Estimates for ideal, clean interfaces

Task: estimate the ML-estimated r2SCAN+rVV10 result for orthorhombic BiTaO4(010) covered by cubic ZrIr3(111) (remark: this method failed a lab check: work of separation).
Answer: W_sep 1.6 J/m^2

Task: estimate the ML-estimated r2SCAN+rVV10 result for Ag(111) on YAlO3(100) (orthorhombic perovskite structure) (remark: this method failed a lab check: a work of adhesion's change between two substrates).
Answer: W_sep 0.9 J/m^2

Q: What does ML-estimated r2SCAN+rVV10 give for tetragonal MgF2(101) covered by body-centered cubic Li(100) (remark: this method failed a lab check: work of separation)?
A: The W_sep is 0.8 J/m^2.

Task: estimate the ML-estimated r2SCAN+rVV10 result for orthorhombic ScGe2(001) covered by cubic HfN(100).
Answer: W_sep 2.3 J/m^2

Q: What does ML-estimated r2SCAN+rVV10 give for monoclinic TaSb2(001) covered by hexagonal Ti(0001)?
A: The W_sep is 3.9 J/m^2.

Q: What does ML-estimated r2SCAN+rVV10 give for hexagonal KSnAs(10-10) covered by orthorhombic V3B4(001) (remark: this method failed a lab check: work of separation)?
A: The W_sep is 2.1 J/m^2.

Task: estimate the ML-estimated r2SCAN+rVV10 result for a Tl(0001) coating on N-terminated Ta2N(0001) (remark: this method has passed no lab check, and failed one on pairs that react).
Answer: W_sep 0.9 J/m^2

Q: What does ML-estimated r2SCAN+rVV10 give for cubic CaF2(110) covered by hexagonal Hf(10-11) (remark: this method failed a lab check: work of separation)?
A: The W_sep is 1 J/m^2.

Q: What does ML-estimated r2SCAN+rVV10 give for body-centered cubic Na(110) covered by α-Ga(111)?
A: The W_sep is 1.3 J/m^2.

Q: What does ML-estimated r2SCAN+rVV10 give for cubic GaN(110) covered by orthorhombic ScGe(001) (remark: this method failed a lab check: work of separation)?
A: The W_sep is 2.1 J/m^2.

Task: estimate the ML-estimated r2SCAN+rVV10 result for PbFCl-type LaSF(001) covered by tetragonal Hf5Te4(110) (remark: this method failed a lab check: work of separation).
Answer: W_sep 0.7 J/m^2

Q: What does ML-estimated r2SCAN+rVV10 give for cubic LuRh2(110) covered by hexagonal Ti(10-11)?
A: The W_sep is 5 J/m^2.

Q: What does ML-estimated r2SCAN+rVV10 give for monoclinic TiO(20-1) covered by orthorhombic Ti3B4(001)?
A: The W_sep is 2.1 J/m^2.

Task: estimate the ML-estimated r2SCAN+rVV10 result for Fm-3m YSe(100) on Pm-3m MgAu(100).
Answer: W_sep 1.5 J/m^2

Q: What does ML-estimated r2SCAN+rVV10 give for a Be(0001) coating on Ti2N(110) (remark: this method has passed no lab check, and failed one on pairs that react)?
A: The W_sep is 3.1 J/m^2.

Q: What does ML-estimated r2SCAN+rVV10 give for a Ce(111) coating on LaAlO3(10−10) (remark: this method failed a lab check: a work of adhesion's change between two substrates)?
A: The W_sep is 1.9 J/m^2.

Q: What does ML-estimated r2SCAN+rVV10 give for orthorhombic InBr(010) covered by half-Heusler YPtSb(100)?
A: The W_sep is 0.9 J/m^2.

Task: estimate the ML-estimated r2SCAN+rVV10 result for Fddd TiGe2(010) on P63/mmc LaSeF(10-14) (remark: this method failed a lab check: work of separation).
Answer: W_sep 1 J/m^2

Task: estimate the ML-estimated r2SCAN+rVV10 result for monoclinic Ga2O3(100) covered by cubic LiBr(100).
Answer: W_sep 0.3 J/m^2

Q: What does ML-estimated r2SCAN+rVV10 give for rhombohedral Ni3C(01-12) covered by tetragonal MoSi2(101)?
A: The W_sep is 4.3 J/m^2.

Task: estimate the ML-estimated r2SCAN+rVV10 result for hexagonal PdTe(10-11) covered by tetragonal Pt2Si(100).
Answer: W_sep 2.1 J/m^2

Task: estimate the ML-estimated r2SCAN+rVV10 result for Fm-3m ZrN(100) on P6222 NbGe2(0001).
Answer: W_sep 2.2 J/m^2

Task: estimate the ML-estimated r2SCAN+rVV10 result for orthorhombic Ni2Si(101) covered by rhombohedral Bi3Se4(0001).
Answer: W_sep 1.6 J/m^2

Q: What does ML-estimated r2SCAN+rVV10 give for cubic LaH2(111) covered by tetragonal HfH2(101)?
A: The W_sep is 1.2 J/m^2.

Task: estimate the ML-estimated r2SCAN+rVV10 result for tetragonal Sr3SiO5(110) covered by cubic LaPt2(111) (remark: this method failed a lab check: work of separation).
Answer: W_sep 1.7 J/m^2

Task: estimate the ML-estimated r2SCAN+rVV10 result for P4/mmm TiAlN2(001) [rock salt (100)] on P42/mnm Ti2N(110).
Answer: W_sep 3.6 J/m^2

Task: estimate the ML-estimated r2SCAN+rVV10 result for hexagonal Cd(0001) covered by fcc Cu(111).
Answer: W_sep 2.1 J/m^2

Q: What does ML-estimated r2SCAN+rVV10 give for tetragonal FeNi(001) covered by hexagonal LaGa2(0001)?
A: The W_sep is 3.1 J/m^2.

Q: What does ML-estimated r2SCAN+rVV10 give for monoclinic Sr2Ru3O10(100) covered by face-centered cubic Au(111)?
A: The W_sep is 0.7 J/m^2.

Q: What does ML-estimated r2SCAN+rVV10 give for trigonal PtSe2(0001) covered by tetragonal WSi2(001)?
A: The W_sep is 1 J/m^2.

Task: estimate the ML-estimated r2SCAN+rVV10 result for R-3m KDyS2(10-14) on P4/nmm LaOCl(001).
Answer: W_sep 0.6 J/m^2

Task: estimate the ML-estimated r2SCAN+rVV10 result for I4/mmm TiAl3(112) on I4/mmm Gd2BiO2(001).
Answer: W_sep 2 J/m^2